Estimates from a network trained on simulations for materials that may not exist (not first-principles results).

[ML-r2SCAN+U shifted to the HSE06 gap] Cu2Fe2Si4Se13 (P21/m): birefringence at 589 nm = 0.59
[ML-r2SCAN shifted to the HSE06 gap] AcZnIO6 (P312): birefringence at 589 nm = 0.0191
[ML-r2SCAN+rVV10 shifted to the HSE06 gap] N16H10O10Co2 (P2_1/c, #14): birefringence at 589 nm = 0.36
[ML-r2SCAN shifted to the HSE06 gap] Ba2Lu2Cu2Ti2O11 (P4/mmm, #123): birefringence at 589 nm = 0.25
[ML-r2SCAN+U shifted to the HSE06 gap] NaTa2Co3F14 (Pnnm, #58): birefringence at 589 nm = 0.026
[ML-r2SCAN+rVV10 shifted to the HSE06 gap] Ba6AsP2BrCl2 (P-1, #2): birefringence at 589 nm = 0.113
[ML-r2SCAN shifted to the HSE06 gap] Ba2Bi2CuBeF14 (C2/c, #15): birefringence at 589 nm = 0.0193
[ML-r2SCAN+rVV10 shifted to the HSE06 gap] LiIn2I3 (I4/mmm, #139): birefringence at 589 nm = 0.248
[ML-r2SCAN shifted to the HSE06 gap] Pr3IrO7 (Cmcm, #63): birefringence at 589 nm = 0.39
[ML-r2SCAN shifted to the HSE06 gap] Ga3O4 (C2/m, #12): birefringence at 589 nm = 0.092
[ML-r2SCAN+rVV10 shifted to the HSE06 gap] NaLi7Te16As8 (I-42d, #122): birefringence at 589 nm = 0.73
[ML-r2SCAN shifted to the HSE06 gap + SOC] Fr2PbAt2Cl2 (I4/mmm): birefringence at 589 nm = 0.33
[ML-r2SCAN shifted to the HSE06 gap] BaZn(CO3)2 (R-3, #148): birefringence at 589 nm = 0.178
[ML-r2SCAN+rVV10 shifted to the HSE06 gap] C14F10Ag2Y2O9 (C2/c, #15): birefringence at 589 nm = 0.218
[ML-r2SCAN+rVV10 shifted to the HSE06 gap] C8H17BrN2 (P2_1, #4): birefringence at 589 nm = 0.028
[ML-r2SCAN+U shifted to the HSE06 gap] SrMn13O18 (P1, #1): birefringence at 589 nm = 0.52
[ML-r2SCAN+rVV10 shifted to the HSE06 gap] Ge6F9NO4 (P2_12_12_1, #19): birefringence at 589 nm = 0.040
[ML-r2SCAN+rVV10 shifted to the HSE06 gap] Ge14H28N12O10 (P-1): birefringence at 589 nm = 0.071
[ML-r2SCAN+rVV10 shifted to the HSE06 gap] CsTaOS2 (P2_1/m, #11): birefringence at 589 nm = 0.58
[ML-r2SCAN shifted to the HSE06 gap] Zr2O(NO4)2 (C2/m, #12): birefringence at 589 nm = 0.132
[ML-r2SCAN+rVV10 shifted to the HSE06 gap] RbTbS2O2 (P2_1, #4): birefringence at 589 nm = 0.28
[ML-r2SCAN shifted to the HSE06 gap] Al6S7 (Pna21): birefringence at 589 nm = 0.072
[ML-r2SCAN+rVV10 shifted to the HSE06 gap] Rb2NaRhCl6 (P-3m1, #164): birefringence at 589 nm = 0.0127
[ML-r2SCAN+U shifted to the HSE06 gap] SrLaHO2 (P4/mnc): birefringence at 589 nm = 0.031
[ML-r2SCAN shifted to the HSE06 gap] Rb2RuF8 (P-3, #147): birefringence at 589 nm = 0.049
[ML-r2SCAN+rVV10 shifted to the HSE06 gap] Cd15H21BrO3 (P2_1, #4): birefringence at 589 nm = 0.103
[ML-r2SCAN+rVV10 shifted to the HSE06 gap] Rb3Ca2PaSe6 (C2/m, #12): birefringence at 589 nm = 0.087
[ML-r2SCAN shifted to the HSE06 gap] Lu2Zr2SiO9 (C2/m, #12): birefringence at 589 nm = 0.062
[ML-r2SCAN shifted to the HSE06 gap] CaPd(BiO3)2 (R-3, #148): birefringence at 589 nm = 0.162
[ML-r2SCAN+rVV10 shifted to the HSE06 gap] N6H12Cl2GeTe2 (Cmc2_1, #36): birefringence at 589 nm = 0.41
[ML-r2SCAN+rVV10 shifted to the HSE06 gap] RbTlAu2S2 (Amm2, #38): birefringence at 589 nm = 0.46
[ML-r2SCAN+U shifted to the HSE06 gap] ZnCo4P4S14O (P2_1/c, #14): birefringence at 589 nm = 0.155